Formula; Space group; Case; Functional; H adsorption energy (HSE06+D4) [eV]
Gd2Pt2Al; Immm; (0 0 1)-oriented surface; an ML model of the study of adsorption in HSE06+D4 (starting from r²SCAN's structures); -0.51